# Output of a DFT surrogate for possibly hypothetical materials

Compound & Symmetry & System & Theory & Remark & Defect formation energy with E$_{F}$ halfway between the VBM and CBM [eV] \\
\hline
AgZn$_{2}$InS$_{4}$ & I-42m, #121 & point defect H$_{i}$, defect formation energy minimized over growth conditions & ML-r²SCAN with HSE06 band edges & further charges may be stable & 1.30 \\
CoFe2Te3 & Imm2 & Fe vacancy, in the growth that favours it most & ML-r²SCAN with HSE06 band edges & further charges may be stable & 0.52 \\
RaLa$_{3}$CoSb$_{3}$S$_{11}$ & I4/mcm, #140 & point defect H$_{i}$, defect formation energy minimized over growth conditions & ML-r²SCAN with HSE06 band edges & further charges may be stable & 1.08 \\
RaSr$_{3}$F$_{8}$ & Pm-3m, #221 & point defect Sr$_{i}$, defect formation energy minimized over growth conditions & ML-r²SCAN with HSE06 band edges & further charges may be stable & -2.26 \\